Machine-learning estimates, not calculations

SiC (space group P63mc), N migration by the interstitial mechanism, 4H, charge +3 / estimated r2SCAN meta-GGA / migration barrier: 1.63 eV
wurtzite AlN (space group P63mc), C on N's site next to interstitial O / estimated HSE06 hybrid DFT (remark: shallow levels aren't counted) / acceptor ionization energy (0/1-): 2.06 eV
monoclinic hafnia, Te_{O}–La_{Hf} / estimated HSE06 hybrid DFT / association energy for n-type limit, EF = Ec (positive if bound): 0.45 eV
alpha-quartz silica, Re_{Si}–C_{Si} / ML-HSE06 hybrid DFT (remark: shallow levels aren't counted) / trap level Et − Ev (1+/0): 4.2 eV
rhombohedral LAO, Beᵢ–N_{O} / ML-HSE06 hybrid DFT / association energy for N_{O}³⁺ + Beᵢ²⁺ ⇌ (N_{O}-Beᵢ)⁵⁺ (positive if bound): -0.81 eV
silicon, Zn_{Si}–Au_{Si} / ML-HSE06 hybrid DFT (remark: shallow levels aren't counted) / trap depth Ec − Et (0/1-): 0.76 eV
diamond (carbon), Hᵢ–In_{C} / ML-estimated HSE06 hybrid DFT (remark: shallow levels aren't counted) / trap level Et − Ev (1+/0): 0.36 eV
beta-gallium(III) oxide, Zr_{Ga}–W_{Ga} / ML-HSE06 hybrid DFT / association energy for W_{Ga}²⁺ + Zr_{Ga}¹⁺ ⇌ (W_{Ga}-Zr_{Ga})³⁺ (positive if bound): -0.65 eV
Al2O3 (space group R-3c), Lu migration by the interstitial mechanism, corundum, charge +3 / ML-estimated r2SCAN meta-GGA / migration barrier: 3.92 eV
monoclinic zirconium dioxide, Te_{O}–O_{Zr} / ML-estimated HSE06 hybrid DFT (remark: shallow levels aren't counted) / trap level Et − Ev (3-/4-): 4.38 eV
rutile germania, Sr_{Ge}–Cu_{Ge} / surrogate HSE06 hybrid DFT / association energy for Cu_{Ge}¹⁻ + Sr_{Ge}²⁻ ⇌ (Cu_{Ge}-Sr_{Ge})³⁻ (positive if bound): 0.27 eV
gallium nitride, interstitial Sc diffusion, q=+3 / surrogate r2SCAN meta-GGA / migration barrier: 1.61 eV
anatase TiO2 (space group I41/amd), Nb on Ti's site next to interstitial K / ML-HSE06 hybrid DFT / association energy for Nb_{Ti}¹⁺ + Kᵢ¹⁺ ⇌ (Nb_{Ti}-Kᵢ)²⁺ (positive if bound): -0.12 eV
hafnium silicate (space group I4₁/amd), La_{Hf}–C_{O} / ML-estimated HSE06 hybrid DFT / association energy for C_{O}⁰ + La_{Hf}¹⁻ ⇌ (C_{O}-La_{Hf})¹⁻ (positive if bound): 0.27 eV
germanium, Zn_{Ge}–Be_{Ge} / ML-estimated HSE06 hybrid DFT / association energy for EF = Ev + Eg/2 (positive if bound): -1.16 eV
zinc oxide, Cᵢ–La_{Zn} / ML-estimated HSE06 hybrid DFT / association energy for La_{Zn}¹⁺ + Cᵢ²⁺ ⇌ (La_{Zn}-Cᵢ)³⁺ (positive if bound): -1.01 eV
2H-tungsten diselenide, Ni_{W}–Mg_{W} / surrogate HSE06 hybrid DFT / association energy for neutral defects (positive if bound): 0.69 eV
CuAu-type GaInAs₂, Te_{As}–F_{As}, ordered alloy / ML-HSE06 hybrid DFT (remark: shallow levels aren't counted) / trap depth Ec − Et (3+/1+): 0.54 eV
gallium arsenide, Crᵢ–Be_{Ga} / ML-predicted HSE06 hybrid DFT / association energy for p-type limit, EF = Ev (positive if bound): 0.86 eV
ceria (cerium dioxide) (space group Fm3̄m), Naᵢ–Sr_{Ce} / ML-estimated HSE06 hybrid DFT (remark: shallow levels aren't counted) / trap level Et − Ev (1+/1-): 0.77 eV
cubic yttria, N_{O}–Mg_{Y} / ML-estimated HSE06 hybrid DFT / association energy for Mg_{Y}¹⁻ + N_{O}¹⁻ ⇌ (Mg_{Y}-N_{O})²⁻ (positive if bound): -0.33 eV
bixbyite indium(III) oxide (space group Ia3̄), Mnᵢ–Ga_{In} / estimated HSE06 hybrid DFT / association energy for Ga_{In}⁰ + Mnᵢ³⁺ ⇌ (Ga_{In}-Mnᵢ)³⁺ (positive if bound): 0.61 eV
cubic boron arsenide (space group F4̄3m), W_{B}–Si_{B} / ML-predicted HSE06 hybrid DFT / association energy for Si_{B}¹⁺ + W_{B}²⁺ ⇌ (Si_{B}-W_{B})³⁺ (positive if bound): -0.76 eV
HfZrO4 (space group Pc), Cd on Hf's site next to Sc on Hf's site, an ordered alloy / ML-estimated HSE06 hybrid DFT / association energy for Cd_{Hf}²⁻ + Sc_{Hf}¹⁻ ⇌ (Cd_{Hf}-Sc_{Hf})³⁻ (positive if bound): -0.24 eV
bixbyite scandia (space group Ia3̄), interstitial S diffusion, q=+2 / surrogate r2SCAN meta-GGA / migration barrier: 1.59 eV